Surrogate-model predictions

Be occupying one W site paired with Te on the Se sublattice at nearest-neighbour distance in bulk 2H-WSe2 was studied in estimated HSE06, where its binding energy associated with Be_W(-2) + Te_Se(0) → Be_W–Te_Se(-2) equals 0.26 eV. The Si interstitial, q = +4 in zinc-blende GaAs was studied in ML-predicted r2SCAN, where its migration enthalpy equals 1.55 eV.